Estimates for ideal, clean interfaces

When CoPt(101) on a Mo5Si3(110) substrate is calculated with ML-predicted r2SCAN+rVV10, the work of separation is 4.08 J/m².
We ran ML-predicted r2SCAN+rVV10 on HfB2(10-11) on a SrTa2O6(100) substrate (remark: this method failed a lab check: work of separation) and found that its work of separation is 1.19 J/m².
When IrSb3(110) on a RuTe2(110) substrate is calculated with ML-predicted r2SCAN+rVV10, the work of separation is 1.6 J/m².
When Li(110) on a Sm2O2Te(103) substrate is calculated with ML-predicted r2SCAN+rVV10 (remark: this method failed a lab check: work of separation), the work of separation is 1.16 J/m².
We ran ML-predicted r2SCAN+rVV10 on SrHBr(001) on a BaBiO3(10-1) substrate and found that its work of separation is 0.67 J/m².
We ran ML-predicted r2SCAN+rVV10 on Pm-3n W(111) on I-42d MgGeAs2(100) (remark: this method failed a lab check: work of separation) and found that its work of separation is 3.81 J/m².
When Fd-3m YIr2(111) on Pmmn Cu3Ge(100) is calculated with ML-predicted r2SCAN+rVV10, the work of separation is 3.26 J/m².
We ran ML-predicted r2SCAN+rVV10 on P-31m Ta2N(10-10) on P21 AsS2(100) (remark: this method failed a lab check: work of separation) and found that its work of separation is 3.06 J/m².
When Cmcm BaCu4S3(011) on Pnma GeSe(100) is calculated with ML-predicted r2SCAN+rVV10, the work of separation is 0.48 J/m².
When the Hf-terminated SrHfO3(101)–Ir(001) interface is calculated with ML-predicted r2SCAN+rVV10 (remark: this method failed a lab check: a work of adhesion's change between two substrates), the work of separation is 1.93 J/m².
We ran ML-predicted r2SCAN+rVV10 on Fm-3m Au(100) on Fd-3m YRh2(110) and found that its work of separation is 3.28 J/m².
When the baddeleyite-type ZrO2(−111)–RuAl(110) interface is calculated with ML-predicted r2SCAN+rVV10 (remark: this method failed a lab check: a work of adhesion's change between two substrates), the work of separation is 1.53 J/m².
We ran ML-predicted r2SCAN+rVV10 on Mo2C(010) on a Te(10-10) substrate (remark: this method failed a lab check: work of separation) and found that its work of separation is 2.32 J/m².
We ran ML-predicted r2SCAN+rVV10 on Sr3SnO(110) on an YNi2(110) substrate and found that its work of separation is 1.98 J/m².
When PaN(100) on a Ni(110) substrate is calculated with ML-predicted r2SCAN+rVV10, the work of separation is 4.22 J/m².
When RbDyO2(0001) on a ZnAl2S4(111) substrate is calculated with ML-predicted r2SCAN+rVV10, the work of separation is 0.8 J/m².
When Pm-3m TiRe(100) on I4/mcm Ba3TiS5(001) is calculated with ML-predicted r2SCAN+rVV10 (remark: this method failed a lab check: work of separation), the work of separation is 1.55 J/m².
When Cu3Au(111) on B-ended VB2(0001) (aluminium diboride structure) is calculated with ML-predicted r2SCAN+rVV10 (remark: this method has passed no lab check, and failed one on pairs that react), the work of separation is 3.17 J/m².
We ran ML-predicted r2SCAN+rVV10 on CoSi2(110) on a HfC(100) substrate and found that its work of separation is 2.38 J/m².
When Fm-3m TaC(100) on P63mc PbI2(0001) is calculated with ML-predicted r2SCAN+rVV10 (remark: this method failed a lab check: work of separation), the work of separation is 0.42 J/m².
We ran ML-predicted r2SCAN+rVV10 on Pa-3 RuTe2(100) on Fm-3m SrSe(100) and found that its work of separation is 0.44 J/m².
We ran ML-predicted r2SCAN+rVV10 on P63/mmc Zn(0001) on R-3m RbLuS2(0001) (remark: this method failed a lab check: work of separation) and found that its work of separation is 0.28 J/m².
When MgTiO3(0001) on a TeO3(10-11) substrate is calculated with ML-predicted r2SCAN+rVV10, the work of separation is 1.31 J/m².
When TiSi2(010) (Cmcm) on a HfTe2(0001) substrate is calculated with ML-predicted r2SCAN+rVV10, the work of separation is 1.26 J/m².
When β-W(111) on a ZrTe2(0001) substrate is calculated with ML-predicted r2SCAN+rVV10, the work of separation is 2.23 J/m².
When CuAu(101) on SrMoO4(001) (scheelite structure) is calculated with ML-predicted r2SCAN+rVV10 (remark: this method failed a lab check: a work of adhesion's change between two substrates), the work of separation is 0.55 J/m².
We ran ML-predicted r2SCAN+rVV10 on LiTl(100) on a Hf3Al3C5(0001) substrate and found that its work of separation is 1.76 J/m².
We ran ML-predicted r2SCAN+rVV10 on FeNi3(100) on a SrCl2(111) substrate (remark: this method failed a lab check: work of separation) and found that its work of separation is 0.66 J/m².
When Cmcm ZrSi(001) on C2/m TaSb2(10-1) is calculated with ML-predicted r2SCAN+rVV10, the work of separation is 1.6 J/m².
We ran ML-predicted r2SCAN+rVV10 on Ti4O5(100) on a Nb3B2(111) substrate and found that its work of separation is 3.19 J/m².
We ran ML-predicted r2SCAN+rVV10 on P63/mmc Zr(10-11) on Fd-3m NdMg2(111) and found that its work of separation is 2.42 J/m².
When CsPbCl3(100) on a TlCl(100) substrate is calculated with ML-predicted r2SCAN+rVV10, the work of separation is 0.43 J/m².